# Predictions of a model fitted to DFT for materials that may not exist (not first-principles results)

formula & functional & remark & Schottky barrier height for electrons [eV] \\
\hline
ZrSiTe/monolayer h-BN junction & ML-r²SCAN+rVV10 with HSE06 band edges & this method failed a lab check & 3.74 \\
Pd(110)/monolayer SnS junction & ML-r²SCAN+rVV10 with HSE06 band edges & this method failed a lab check & 0.95 \\
Pb(111)/monolayer ZrS3 junction & ML-r²SCAN+rVV10 with HSE06 band edges & this method failed a lab check & 0.06 \\
Ti(10-11)/monolayer MoS2 junction & ML-r²SCAN+rVV10 with HSE06 band edges & this method failed a lab check & 1.01 \\
monolayer SnS on TaN(110) & ML-r²SCAN+rVV10 with HSE06 band edges & this method failed a lab check & 1.06 \\
monolayer GeS on Zn(10-10) & ML-r²SCAN+rVV10 with HSE06 band edges & this method failed a lab check & 0.94 \\
TaC(100)/monolayer WSSe (Se side down) junction & ML-r²SCAN+rVV10 with HSE06 band edges & this method failed a lab check & 0.45 \\
monolayer phosphorene on Ti3C2Cl2 & ML-r²SCAN+rVV10 with HSE06 band edges & this method failed a lab check & 0.72 \\
Sn(100)/monolayer PdSe2 junction & ML-r²SCAN+rVV10 with HSE06 band edges & this method failed a lab check & 0.69 \\
In(001)/monolayer PdSe2 junction & ML-r²SCAN+rVV10 with HSE06 band edges & this method failed a lab check & 0.65 \\
Al(111)/monolayer α-In2Se3 (octahedral In down) junction & ML-r²SCAN+rVV10 with HSE06 band edges & this method failed a lab check & -0.44 \\
MoSi2(110)/monolayer WS2 junction & ML-r²SCAN+rVV10 with HSE06 band edges & this method failed a lab check & 0.47 \\